Crystal, Symmetry, Theory, Conduction-band spin splitting Δ_c [meV]
triclinic Ge16H12BrNO, P-1, ML-r2SCAN + spin-orbit coupling, 0.0